Crystal & Symmetry & Theory & E_ZPE [meV per atom] \\
\hline
Y3Se4 & Fd-3m & ML-r²SCAN & 24.7 \\